ML-r2SCAN+rVV10 gives Y6Sn2BiSe3 (space group C2/m) an Im ε_inter at ħω = 0.75 eV of 6.
ML-r2SCAN gives DyTaTiV2Fe13 (space group Cmcm) an Im ε_inter at ħω = 0.75 eV of 51.
ML-r2SCAN predicts that RuCuSn4 (space group I4/mcm) has an Im ε_inter at ħω = 0.75 eV of 28.
ML-r2SCAN gives Ca2CoPtGe4 (space group Amm2) an Im ε_inter at ħω = 0.75 eV of 31.
ML-r2SCAN predicts that VMnGeC (space group P-6m2) has an Im ε_inter at ħω = 0.75 eV of 47.
ML-r2SCAN predicts that SrNi2Ga9 (space group P-4m2) has an Im ε_inter at ħω = 0.75 eV of 57.
ML-r2SCAN gives Mg6SiPd6Pt (space group C2) an Im ε_inter at ħω = 0.75 eV of 53.
ML-r2SCAN predicts that HfMnZn2 (space group P3m1) has an Im ε_inter at ħω = 0.75 eV of 43.
ML-r2SCAN predicts that Mg2Fe2P26Pt3 (space group Fm-3c) has an Im ε_inter at ħω = 0.75 eV of 11.
ML-r2SCAN gives Ta8MnFe3Ru (space group I4mm) an Im ε_inter at ħω = 0.75 eV of 52.
ML-r2SCAN gives ScCu2Zn9 (space group I41/amd) an Im ε_inter at ħω = 0.75 eV of 63.
ML-r2SCAN predicts that LaHf2Ni9 (space group R-3m) has an Im ε_inter at ħω = 0.75 eV of 68.
ML-r2SCAN predicts that CaSrAgIn (space group Amm2) has an Im ε_inter at ħω = 0.75 eV of 38.
ML-r2SCAN predicts that Ca2Mg3InPt2 (space group R-3m) has an Im ε_inter at ħω = 0.75 eV of 54.
ML-r2SCAN gives Ag3CuPt4 (space group Pmma) an Im ε_inter at ħω = 0.75 eV of 53.
ML-r2SCAN predicts that Ni5SnGe (space group P4/mmm) has an Im ε_inter at ħω = 0.75 eV of 72.
ML-r2SCAN gives CaCuPd5Si2 (space group P4/mmm) an Im ε_inter at ħω = 0.75 eV of 45.
ML-r2SCAN gives Ba4Nb2ZnSbO11 (space group I-43m) an Im ε_inter at ħω = 0.75 eV of 1.6.
ML-r2SCAN gives Mg2Pd9Zn (space group P4/mmm) an Im ε_inter at ħω = 0.75 eV of 44.
ML-r2SCAN predicts that Sc4Ni2RhCa (space group P-62m) has an Im ε_inter at ħω = 0.75 eV of 49.
ML-r2SCAN predicts that Sc2Pd5Bi3 (space group P4/mmm) has an Im ε_inter at ħω = 0.75 eV of 47.
ML-r2SCAN predicts that Hf2V2W3 (space group R-3m) has an Im ε_inter at ħω = 0.75 eV of 58.
ML-r2SCAN predicts that ScIrTi (space group Cmcm) has an Im ε_inter at ħω = 0.75 eV of 36.
ML-r2SCAN gives Cu3S2 (space group P-42_1m) an Im ε_inter at ħω = 0.75 eV of 14.
ML-r2SCAN gives Ba2PtGe7 (space group Cm) an Im ε_inter at ħω = 0.75 eV of 36.
ML-r2SCAN predicts that Ba2Ca3La7Al7Ag9 (space group P6_3/mmc) has an Im ε_inter at ħω = 0.75 eV of 47.
ML-r2SCAN+rVV10 gives Y4AuPTe2 (space group P2/m) an Im ε_inter at ħω = 0.75 eV of 25.
ML-r2SCAN predicts that MoCo3 (space group P-6m2) has an Im ε_inter at ħω = 0.75 eV of 82.
ML-r2SCAN gives Y3Ho3InGaAg (space group Cm) an Im ε_inter at ħω = 0.75 eV of 43.
ML-r2SCAN gives Sc6Ni5Cu (space group Cmmm) an Im ε_inter at ħω = 0.75 eV of 11.
ML-r2SCAN predicts that Ba4Si2O (space group Imm2) has an Im ε_inter at ħω = 0.75 eV of 9.
ML-r2SCAN gives MgPdAs (space group F-43m) an Im ε_inter at ħω = 0.75 eV of 13.